Note: every value here is a machine-learned estimate of the named method's result; none was calculated or measured. Some random noise has been added.

As for CoSi2(111) covered first with an amount of O equivalent to 0.42 ML and then with Sn(100) (remark: not checked against measurements), the relaxed work of adhesion with ML-r2SCAN comes out at 1.2 J m-2.
System: the $\mathrm{Zr_{Ge}}$-$\mathrm{B_{i}}$ associate in diamond-cubic Ge (Fd-3m); functional: ML-HSE06; binding energy (positive if they attract) (between neutral defects): 1.32 eV.
For the bulk-to-interface transfer energy (dopant energy at the best interface site minus that in the semiconductor) for Sc at an interstitial site sitting between the Y2Au film and the Si(001) surface (remark: an idealized interface), the ML-r2SCAN value is about -1.2 eV.
For an interstitial Ag atom at the boundary between Si(001) and a film of HfMo2 (remark: an idealized interface), the ML-r2SCAN segregation energy is about -2.41 eV.
Based on ML-HSE06, the E_bind for neutral defects (positive if bound) for the Zn_i-Sr_Ge associate in germanium (Ge) is estimated at 3.2 eV.
Evaluating the interface segregation energy for one Ag atom in an interstitial position at the interface of Si(110) with an overlayer of Gd3Si5 (remark: an idealized interface) with ML-r2SCAN gives about -2.5 eV.
In this work, the energy of segregation (dopant at the optimal interface site minus dopant in the semiconductor) for an interface between Be and Ge(110) containing one N atom in an interstitial position (remark: an idealized interface) at the ML-r2SCAN level is -3.5 eV.
Entry for a single B atom replacing Si placed at the TiSi-on-SiGe(110) interface (remark: an idealized interface): ML-r2SCAN energy of segregation (dopant at the optimal interface site minus dopant in the semiconductor) = -1.3 eV.
Note on diamond-cubic Ge containing the O interstitial attached to a vacancy with three Se on neighbouring lattice sites: trapping energy (energy released when the neutral cluster binds one more neutral interstitial) with ML-HSE06 is about 0.7 eV.
For the sequential binding energy (energy with which the preformed neutral cluster holds one further neutral interstitial) of diamond-cubic germanium (Fd-3m, cubic) containing an interstitial Mn atom attached to the Si3V complex, ML-HSE06 yields about 4.20 eV.
For the dopant-decorated vacancy Sb2V in diamond-cubic Ge (Fd-3m) after capturing an interstitial W atom (remark: all defects neutral), the interstitial-to-cluster binding energy at the ML-HSE06 level of theory is 2.0 eV.
